Estimated by a model fitted to DFT

diamond-cubic Ge (Fd-3m), extra Li atom between lattice sites next to the Te_Ge substitutional defect; surrogate HSE06; fixed-charge binding energy for Te_Ge(+2) + Li_i(+1) + 2 e⁻ → Te_Ge–Li_i(+1): 0.06 eV
2H-MoS2 (P63/mmc), zinc at a molybdenum site next to a copper atom at an interstitial site; ML-predicted HSE06 (remark: shallow levels aren't counted); -1/-2 charge-state transition energy above the VBM: 0.72 eV
polar orthorhombic HfO2 (Pca21), F on O's site next to P on O's site; ML-estimated HSE06 (remark: shallow levels aren't counted); thermodynamic charge transition level (+2/0) from the valence band: 2.46 eV
zinc-blende SiGe (F-43m), Cu_i-O_i complex, an ordered alloy; estimated HSE06; binding energy (positive if they attract) (between neutral defects): 0.32 eV
rhombohedral LaAlO3, Ge_Al substitution paired with silicon substituting for lanthanum; ML-predicted HSE06; binding energy (positive if they attract) (Fermi level at the conduction band's bottom): 0.78 eV
monoclinic ZrO2, one Si atom in place of a host O atom and Al substituting for Zr on neighbouring sites; ML-HSE06; binding energy for Al_Zr(-1) + Si_O(+6) → Al_Zr–Si_O(+5): 3.14 eV
zinc-blende InP, Fe on In's site next to Y on In's site; surrogate HSE06; association energy for Fe_In(-1) + Y_In(0) → Fe_In–Y_In(-1): 0.05 eV
alpha-quartz SiO2 (P3221), nearest-neighbor pair of Zr on the Si site and substitutional Sb on the Si sublattice; ML-estimated HSE06 (remark: shallow levels aren't counted); ε(+1/-1) above the valence band maximum: 4.53 eV
4H-SiC, nearest-neighbor pair of a Pd_C substitution and a Ba_Si substitution; ML-HSE06 (remark: shallow levels aren't counted); transition level above valence band (0/-1): 2.06 eV
rock-salt TaC, F_Ta–V_Ta complex; estimated r2SCAN; energy barrier for diffusion (excluding formation): 4.48 eV
ZrSiO4, Pd(i) with charge +2, zircon-type; ML-estimated r2SCAN; activation energy for migration: 0.81 eV
bulk hexagonal BN, Cl_N-Si_B pair; ML-estimated HSE06; binding energy (positive if they attract) (Fermi level at mid-gap): 1.6 eV
sphalerite ZnTe, As on Te's site next to F on Te's site; estimated HSE06; binding energy (positive if they attract) (As_Te(-1) + F_Te(-1) → As_Te–F_Te(-2)): 0.02 eV
CdTe (F-43m), Sc(Cd) diffusing via V(Cd), q = -1, zinc-blende; ML-r2SCAN; diffusion barrier: 1.47 eV
zinc-blende GaAs (F-43m), tantalum in place of one gallium atom beside selenium in place of one arsenic atom; estimated HSE06 (remark: shallow levels aren't counted); +2/+1 ionization level above the VBM: 0.37 eV
bixbyite Y2O3, Si on Y's site next to interstitial Cu; ML-HSE06; complex binding energy, Si_Y(-1) + Cu_i(+1) → Si_Y–Cu_i(0): 1.77 eV
corundum (Al2O3), nearest-neighbor pair of Ti replacing an Al atom and a Na atom occupying an Al site; surrogate HSE06; pair binding energy at total charge +2: 0.08 eV
bulk 2H-WS2, Al on W's site next to Sr on W's site; ML-predicted HSE06; pair binding energy at total charge 0: 1.33 eV
Cu2O (Pn-3m), P_int^+5, cuprite; surrogate HSE06; activation energy for migration: 1.71 eV
wurtzite AlN, complex of Fe on the Al site and a Nb_Al substitution; surrogate HSE06; binding energy (positive if they attract) (Fe_Al(-1) + Nb_Al(0) → Fe_Al–Nb_Al(-1)): 0.53 eV
rutile GeO2, nearest-neighbour configuration of the Al-on-Ge substitution and a single Mg atom replacing Ge; estimated HSE06 (remark: shallow levels aren't counted); 0/-1 level relative to the VBM: 0.69 eV
wurtzite GaN, Hf on Ga's site next to Na on Ga's site; surrogate HSE06; binding energy (positive if they attract) (Fermi level at the valence band's top): 0.21 eV
diamond (C), Au_C substitution next to magnesium substituting for carbon; ML-HSE06; neutral-state association energy: 6.73 eV
HfSiO4, interstitial Mo atoms, q = +6, zircon-type; estimated r2SCAN; rate-limiting migration barrier: 1.39 eV